a (100)-oriented tin monotelluride surface (space group Pnma, No. 62) (from the bulk band edges) was studied in ML-HSE06, where its valence band maximum below the vacuum level equals 4.37 eV.
Within ML-r2SCAN+U, the (111) surface of Ni11V6O26 (space group P-1) (from the bulk band edges) is found to have a valence band maximum below the vacuum level of 6.52 eV.
Within ML-r²SCAN, a (411)-oriented ReWCaCsO₈ surface (space group P2/c, No. 13) (from the bulk band edges) is found to have a valence band maximum below the vacuum level of 7.38 eV.
The (010) surface of K2GeCl6 (space group P21/c) (from the bulk band edges) was studied in ML-r2SCAN+rVV10, where its valence band maximum below the vacuum level equals 7.63 eV.
Within ML-r2SCAN+rVV10, a (012)-oriented OsTc₃MgSr₃Se₁₆ surface (space group Pna2₁, No. 33) (from the bulk band edges) is found to have a valence band maximum below the vacuum level of 5.25 eV.
Within ML-HSE06, a (001)-oriented VScCaF₆ surface (space group C2, No. 5) (from the bulk band edges) is found to have a valence band maximum below the vacuum level of 4.45 eV.
Within ML-r2SCAN+U, a (11-20)-oriented hexagonal ytterbium manganite surface (space group P6₃cm, No. 185) (from the bulk band edges) is found to have a valence band maximum below the vacuum level of 5.21 eV.
Within ML-HSE06, a (210)-oriented C₃H₃MnNaO₆ surface (space group P2₁, No. 4) (from the bulk band edges) is found to have a valence band maximum below the vacuum level of 6.33 eV.
Within ML-HSE06, a (112)-oriented BaKAsO₄ surface (space group Pnma, No. 62) (from the bulk band edges) is found to have a valence band maximum below the vacuum level of 7.55 eV.
a (100)-oriented Ni₃ZnO₄ surface (space group Pm-3n, No. 223) (from the bulk band edges) was studied in ML-HSE06, where its valence band maximum below the vacuum level equals 5.38 eV.
a (31-42)-oriented Fe₃AsO₆ surface (space group R-3, No. 148) (from the bulk band edges) was studied in ML-HSE06, where its valence band maximum below the vacuum level equals 6.05 eV.
The (11-21) surface of GeO2 (space group P6322) (from the bulk band edges) was studied in ML-HSE06, where its valence band maximum below the vacuum level equals 10.21 eV.
a (20-1)-oriented Mg₂Rb₂Si₈O₁₉ surface (space group C2, No. 5) (from the bulk band edges) was studied in ML-r²SCAN, where its valence band maximum below the vacuum level equals 7.35 eV.
a (01-18)-oriented SnBi₂S₄ surface (space group R-3m, No. 166) (from the bulk band edges) was studied in ML-r2SCAN+rVV10, where its valence band maximum below the vacuum level equals 5.00 eV.
Within ML-r²SCAN, a (001)-oriented SbO₅S surface (space group P-1, No. 2) (from the bulk band edges) is found to have a valence band maximum below the vacuum level of 7.21 eV.
The (001) surface of CdCa(TaO4)2 (space group C2/m) (from the bulk band edges) was studied in ML-HSE06, where its valence band maximum below the vacuum level equals 6.46 eV.
Within ML-r²SCAN, a (001)-oriented calcium orthostannate surface (space group I4/mmm, No. 139) (from the bulk band edges) is found to have a valence band maximum below the vacuum level of 5.06 eV.
a (100)-oriented Pr₅Te₂I₅O₃ surface (space group Cccm, No. 66) (from the bulk band edges) was studied in ML-HSE06 (remark: 4f levels left out), where its valence band maximum below the vacuum level equals 5.87 eV.
The (150) surface of HgYAgSe3 (space group Cmcm) (from the bulk band edges) was studied in ML-r2SCAN+rVV10, where its valence band maximum below the vacuum level equals 5.49 eV.
Within ML-HSE06, a (110)-oriented Cd₂Ge₃O₈ surface (space group C2/m, No. 12) (from the bulk band edges) is found to have a valence band maximum below the vacuum level of 8.13 eV.
The (11-20) surface of HgAl4P4Se (space group R3m) (from the bulk band edges) was studied in ML-r²SCAN, where its valence band maximum below the vacuum level equals 5.58 eV.
Within ML-r2SCAN+rVV10, the (10-11) surface of K4LaCe3S8 (space group R-3m) (from the bulk band edges) is found to have a valence band maximum below the vacuum level of 2.97 eV.
The (001) surface of PdV2O6 (space group C2/c) (from the bulk band edges) was studied in ML-r2SCAN+U, where its valence band maximum below the vacuum level equals 6.56 eV.
Within ML-r²SCAN, the (331) surface of In24Al7BiP32 (space group P-43m) (from the bulk band edges) is found to have a valence band maximum below the vacuum level of 5.14 eV.
a (001)-oriented MnCuF₆ surface (space group P-1, No. 2) (from the bulk band edges) was studied in ML-HSE06, where its valence band maximum below the vacuum level equals 10.29 eV.
Within ML-r2SCAN+U, a (100)-oriented iron tetrafluoride surface (space group Fdd2, No. 43) (from the bulk band edges) is found to have a valence band maximum below the vacuum level of 10.33 eV.
Within ML-HSE06, a (010)-oriented BAl₂As₃ surface (space group Cc, No. 9) (from the bulk band edges) is found to have a valence band maximum below the vacuum level of 5.46 eV.
a (201)-oriented Zn₁₆Sr₄Si₇Ge₃O₃₈ surface (space group P-1, No. 2) (from the bulk band edges) was studied in ML-r²SCAN, where its valence band maximum below the vacuum level equals 5.30 eV.
a (102)-oriented FeCuSr₂O₃S surface (space group P4/nmm, No. 129) (from the bulk band edges) was studied in ML-r²SCAN, where its valence band maximum below the vacuum level equals 3.59 eV.
Within ML-r2SCAN+rVV10, a (111)-oriented PdTl₂Cl₆ surface (space group Fm-3m, No. 225) (from the bulk band edges) is found to have a valence band maximum below the vacuum level of 7.24 eV.
The (001) surface of K4Mg3H10 (space group Cmce) (from the bulk band edges) was studied in ML-r²SCAN, where its valence band maximum below the vacuum level equals 5.03 eV.
The (001) surface of SrPt2O5 (space group P-1) (from the bulk band edges) was studied in ML-HSE06, where its valence band maximum below the vacuum level equals 4.77 eV.